Surrogate-model predictions

formula & theory & remark & work of separation [J/m2] \\
\hline
ZrIr₃ (100) [Pm3̄m] grown on BaMoO₃ (100) [Pm3̄m] & surrogate r²SCAN+rVV10 & - & 3.58 \\
Th (100) [Fm3̄m] grown on SrSn (010) [Cmcm] & surrogate r²SCAN+rVV10 & - & 1.05 \\
K (110) on Mo₂N (101) & surrogate r²SCAN+rVV10 & this method has passed no lab check, and failed one on pairs that react & 1.37 \\
SnTe (111) [Fm3̄m] grown on TlSe (100) [I4/mcm] & surrogate r²SCAN+rVV10 & - & 0.34 \\
HoAuSn (110) [F4̄3m] grown on NaCl (100) [Fm3̄m] & surrogate r²SCAN+rVV10 & - & 0.47 \\
Pd₇Se₄ (010) [P2₁2₁2] grown on Mo₃Te₄ (011̄2) [R3̄] & surrogate r²SCAN+rVV10 & - & 1.11 \\
MgO (100) [Fm3̄m] grown on PbTe (100) [Fm3̄m] & surrogate r²SCAN+rVV10 & - & 0.38 \\
Fm-3m Au(111) on Ia-3 AgSbF6(110) & surrogate r²SCAN+rVV10 & this method failed a lab check: work of separation & 0.41 \\
TiAl (101) [P4/mmm] grown on ZrPtGe (101) [Pnma] & surrogate r²SCAN+rVV10 & - & 3.39 \\
BeSe (110) [F4̄3m] grown on CuGaS₂ (110) [I4̄2d] & surrogate r²SCAN+rVV10 & - & 1.4 \\
NbGa₃ (101) [I4/mmm] grown on Ag₂O (110) [Pn3̄m] & surrogate r²SCAN+rVV10 & this method failed a lab check: work of separation & 2.79 \\
P63/mmc Ti(0001) on P-3m1 Pr2O3(0001) & surrogate r²SCAN+rVV10 & this method failed a lab check: work of separation & 2.37 \\
P-31c Ti6O(0001) on Fm-3m Au(111) & surrogate r²SCAN+rVV10 & - & 4.63 \\
Pm-3m YPd3(110) on Pm-3m CuAu3(100) & surrogate r²SCAN+rVV10 & - & 3.2 \\
TiTe₂ (0001) [P3̄m1] grown on AlF₃ (011̄2) [R3̄c] & surrogate r²SCAN+rVV10 & this method failed a lab check: work of separation & 0.18 \\
Cmcm LaRh(010) on P4/nmm CuMnAs(001) & surrogate r²SCAN+rVV10 & - & 2.39 \\